These calculated values have been blurred a little, so none is exact.

For the solute-vacancy binding energy (positive if they attract) for Sn migration by the vacancy mechanism in Mo (Im-3m, bcc, on Mo's site, paired with a vacancy of Mo), the approximate r²SCAN value is about 0.8 eV.
[approximate r2SCAN+rVV10 with HSE06 band edges] The electron barrier from the lower sheet into the upper for 1L-BN/1L-GeI2 is 2.03 eV.
With the approximate r²SCAN functional, the lowest energy found relative to the nearest pair (charge -1, 4.18 Å apart) for nitrogen incorporated on the oxygen sublattice next to titanium incorporated on the hafnium sublattice in orthorhombic hafnium dioxide (No. 29) works out to about 0.06 eV.
For tin sitting on aluminum or gallium sites where the Al0.25Ga0.75N layer meets the underlying GaN(0001) (2.85×10¹⁴ per cm²), the segregation energy (from the interior of Al0.25Ga0.75N) at the approximate HSE level of theory is about -0.17 eV.
If you need the segregation energy from the bulk for the Si0.5Ge0.5/amorphous Ti0.50(Si,Ge)0.50 interface (sample 2) with Sb in place of Si at site 1 of layer 4 (neighboring atoms: 1 Ge and 3 Si), approximate r2SCAN (VASP, relaxed, spin orbit: False) gives -0.3 eV.
In approximate HSE, the binding energy (positive if they attract) (N_O(-1) + N_O(0) → N_O–N_O(-1)) associated with N on O's site next to N on O's site in MgO (Fm-3m) is 0.72 eV.
Property: segregation energy (from the interior of Si); system: Si0.75Ge0.25 on (110) Si with Se substitution for either Ge or Si at the interface (0.6×10¹⁴ per cm²) (remark: the alloy is an ordered stand-in); approximate r²SCAN value: about -0.09 eV.
In the approximate r2SCAN+rVV10 with HSE06 band edges description of 1L-HfSe2/1L-BiClTe, the electron barrier from the lower sheet into the upper is 0.01 eV.
The segregation energy (from the interior of GaN) for Al in place of Ga or In at the interface of In0.25Ga0.75N on GaN(0001) (2.85×10¹⁴ per cm²), according to approximate r²SCAN, is about -0.04 eV.
The approximate r2SCAN+rVV10 work of separation for a hexagonal Ti(0001)/rhombohedral perovskite LaCuO3(11-20) stack is 7.5 J/m².
Density functional theory with approximate HSE puts the transition level below conduction band (+1/0) for a substitutional arsenic impurity next to a substitutional sulfur impurity in cubic carbon (No. 227) (remark: As_C–S_C(+1) has rearranged away from the named sites; the host may rearrange around As_C–S_C(+1); As_C–S_C(0) has rearranged away from the named sites; the host may rearrange around As_C–S_C(0)) at 2.87 eV.
For reference, the approximate r²SCAN lowest energy found relative to the nearest pair (charge -1, 4.41 Å apart) for fluorine incorporated on the oxygen sublattice next to a tin vacancy in alpha-stannous oxide is about 0.51 eV.
As for a (10-11) grain boundary in Ru with C at interstitial site 3, in a 2-fold supercell, the segregation energy per defect with approximate r2SCAN (Ansatz, on a learned potential's structure, coarse mesh) comes out at about 0.06 eV.
